At the ML-r²SCAN level, the (02-21) surface of LiNO3 [R-3c] shows a filled surface states above valence top of 0.31 eV.
At the ML-r²SCAN level, the (101̄) surface of Ba₄Cu₂O₇ [P2₁/c, monoclinic] shows a filled surface states above valence top of 0.19 eV.
At the ML-r²SCAN level, the (010) surface of Fr2AmO4 [Ima2] shows a filled surface states above valence top of 0.18 eV.
According to ML-r²SCAN, the (010) surface of CsRbAl₂As₂O₇ [Cmm2, orthorhombic] has a filled surface states above valence top of 0.36 eV.
At the ML-r2SCAN+rVV10 level, the (110) surface of MgFeSe₂ [Pmc2₁, orthorhombic] shows a filled surface states above valence top of 0.16 eV.
At the ML-r²SCAN level, the (110) surface of CaZnTe₂ [I4̄2d, tetragonal] shows a filled surface states above valence top of 0.17 eV.
At the ML-r2SCAN+rVV10 level, the (110) surface of B2 BaS shows a filled surface states above valence top of 0.40 eV.
According to ML-r2SCAN+U, the (011̄1) surface of Ca₂VO₃ [P3̄m1, trigonal] has a filled surface states above valence top of 0.17 eV.
According to ML-r²SCAN, the (0001) surface of CaZr4(PO4)6 [R-3] has a filled surface states above valence top of 0.30 eV.
According to ML-r2SCAN+rVV10, the (110) surface of ordered Mg₀.₅Cd₀.₅Te [P4̄m2, tetragonal] has a filled surface states above valence top of 0.17 eV.
According to ML-r²SCAN, the (122) surface of La₂Mo₆S₉ [P1̄, triclinic] has a filled surface states above valence top of 0.22 eV.
According to ML-r²SCAN, the (101̄1) surface of MgSi₆N₈ [P31c, trigonal] has a filled surface states above valence top of 0.7 eV.